1. SrZrTa2O8 (space group No. 164): ML-DFT (r2SCAN) B 67 GPa
2. ZnHf6O4 (space group No. 63): ML-DFT (r2SCAN) B 190 GPa
3. CoTcFeGe (space group No. 216): ML-DFT (r2SCAN) B 230 GPa
4. Zr2Ni3Si (space group No. 194): ML-DFT (r2SCAN) B 177 GPa
5. Ca2LiPd3P4 (space group No. 115): ML-DFT (r2SCAN) B 98 GPa
6. Mg2TaIr4Ge3 (space group No. 115): ML-DFT (r2SCAN) B 168 GPa
7. CuSi2O5 (space group No. 12): ML-r²SCAN+U B 38 GPa
8. PdGa2Te4 (space group No. 87): ML-DFT (r2SCAN) B 32 GPa
9. SrZr2N2S2 (space group No. 4): ML-DFT (r2SCAN) B 82 GPa
10. Ca4Mg4IrO10 (space group R-3c): ML-DFT (r2SCAN) B 135 GPa
11. Ca5ZnP10Pd (space group No. 129): ML-r²SCAN+rVV10 B 64 GPa
12. LuHf2As4P (space group No. 156): ML-DFT (r2SCAN) B 102 GPa